compound, symmetry, case, functional, remark, result
CaAcLa₃O₇, P1, at T = 300 K, ML-r2SCAN meta-GGA, -, heat capacity weighted anharmonic linewidth percent of frequency 4.71
MgSiN2, Pna21, "interstitial N, in the growth that favours it most", ML-r²SCAN with HSE06 band edges, further charges may be stable, formation energy with Fermi level at valence band top (charge +2) 3.40 eV
CdGa2Se2S2, Cccm, -, ML-r²SCAN+rVV10 shifted to the HSE06 gap, -, Abbe number 12.4
Fr₂KGaBi₂, Ibam, -, ML-r²SCAN+rVV10 shifted to the HSE06 gap, -, refractive index at 589 nm 3.31
Cu₂ScAsO₆, P1, -, ML-r²SCAN+U, -, vibrational free energy (298 K) 45 meV/atom
Ti₂VGa₆, C222, -, ML-r2SCAN meta-GGA, -, absorption of a small sphere in water (400 to 700 nm) 10.7 μm²/μm³
VAl₂, P6₃/mmc, -, ML-r2SCAN meta-GGA, -, daylight through a 10 nm film 22.1 %
HfZr₂TiCuPt₆, P4/mmm, -, ML-r2SCAN meta-GGA, -, highest plasma frequency 4.35 eV